Estimated by a model fitted to DFT

surrogate r2SCAN+rVV10 gives P4/mmm BaNb7O9(001) on P63/mmc NiAs(10-11) a work of separation of 1.2 J m-2. surrogate r2SCAN+rVV10 predicts that R-3m Bi(01-12) on R-3c ZnCO3(10-14) (remark: this method failed a lab check: work of separation) has a work of separation of 0.3 J m-2. surrogate r2SCAN+rVV10 predicts that La(111) on MoSi2(110) (molybdenum disilicide structure) (remark: this method has passed no lab check, and failed one on pairs that react) has a work of separation of 2.7 J m-2. surrogate r2SCAN+rVV10 predicts that I4/mmm Na2HgO2(110) on P3121 BeF2(10-11) has a work of separation of 1.4 J m-2. surrogate r2SCAN+rVV10 gives a P42/mnm ZnSb2O6(100)/I4/mmm SnF4(001) junction a work of separation of 0.2 J m-2. surrogate r2SCAN+rVV10 predicts that a P4mm BaTiO3(110)/Pm-3m KTaO3(110) junction has a work of separation of 2.9 J m-2. surrogate r2SCAN+rVV10 gives a C2/c BiVO4(010)/P-3m1 Nd2O3(01-11) junction a work of separation of 1.4 J m-2. surrogate r2SCAN+rVV10 gives a Fm-3m Co2MnSn(100)/Pm-3m HoTl(100) junction a work of separation of 3.8 J m-2.